A fitted model's guesses (not calculations):

With ML-r2SCAN, we obtain for NaH2AsO4 (Pna21, No. 33) (temperature: 300 K) a monoisotopic lattice thermal conductivity of 1.38 W/m-K. Calculations on Zn5Te3Se2 (C2, No. 5) with ML-r2SCAN yield a κL (avg., isotopically pure, 300 K, r2SCAN-BTE) of 10.6 W/m-K. With ML-r2SCAN+rVV10, we obtain for K2AuTaS4 (potassium gold tantalum sulfide) (Fddd, No. 70) (temperature: 300) a κL (avg., isotopically pure, 300 K, r2SCAN-BTE) of 0.49 W/m-K. With ML-r2SCAN, we obtain for SrZn2Y6Se12 (strontium zinc yttrium selenide) (C2/m, No. 12) a κL (avg., isotopically pure, 300 K, r2SCAN-BTE) of 1.36 W/m-K. Calculations on Nd2O2(O2) (C2/m, No. 12) (temperature: 300 K) with ML-r2SCAN yield a monoisotopic lattice thermal conductivity of 11.7 W/m-K. Calculations on LiPTeO5 (P-1, No. 2) (temperature: 300 K) with ML-r2SCAN yield a monoisotopic lattice thermal conductivity of 2.98 W/m-K. Calculations on ZnRu2O5 (zinc ruthenium oxide) (Pbcn, No. 60) with ML-r2SCAN yield a κL (avg., isotopically pure, 300 K, r2SCAN-BTE) of 5.4 W/m-K. Calculations on Zn4MgSe4S (Imm2) (at 300 K) with ML-r2SCAN yield a monoisotopic lattice thermal conductivity of 13.6 W/m-K. With ML-r2SCAN, we obtain for SrMg2Se3 (strontium magnesium selenide) (Immm, No. 71) (temperature: 300) a κL (avg., isotopically pure, 300 K, r2SCAN-BTE) of 2.33 W/m-K. Calculations on YHfTaO6 (yttrium hafnium tantalum oxide) (P42nm, No. 102) (temperature: 300 K) with ML-r2SCAN yield a monoisotopic lattice thermal conductivity of 8.1 W/m-K. With ML-r2SCAN+rVV10, we obtain for Ba4Be4SbP3O2 (Fmm2) a κL (avg., isotopically pure, 300 K, r2SCAN-BTE) of 4.2 W/m-K. Calculations on Ca3Mn3SeS2O3 (P4mm) (at 300 K) with ML-r2SCAN yield a monoisotopic lattice thermal conductivity of 3.5 W/m-K.